Q: What does ML-r2SCAN give for Y4ScIn5 (P4/mmm, no. 123)?
A: The −ε_1/ε_2 at 633 nm is 0.10.

Task: estimate the ML-r2SCAN+U result for CuNiRhO4 (Imma, no. 74).
Answer: electronic density of states at the Fermi level N(E_F) 0.385 per eV per atom

Q: What does ML-r2SCAN+rVV10 give for a CaCN2(11-20)/Ti2AlN(0001) stack?
A: The closest atomic contact across the interface is 2.10 Å.

Q: What does ML-r2SCAN give for Mg4Ga5CuPt (P4/nmm)?
A: The absorptive part of the interband relative permittivity at 5 eV is 4.09.

Task: estimate the ML-r2SCAN result for CaZrTa9Pd3W (Pm, no. 6).
Answer: −ε_1/ε_2 at 633 nm 0.15

Task: estimate the ML-r2SCAN result for Ca3ZnTiWO9 (P63mc, no. 186).
Answer: Froehlich coupling parameter of the electron polaron 4.4

Q: What does ML-r2SCAN+rVV10 give for Sb2TeS2 (Pnma, no. 62)?
A: The c-axis hole effective mass is 0.64 m0.

Q: What does ML-r2SCAN shifted to the HSE06 gap give for Ba2Sr(OH)6 (P21/c, no. 14)?
A: The maximum theoretical PV efficiency for a 0.5-micrometer-thick absorber (direct absorption only) is 0.0 %.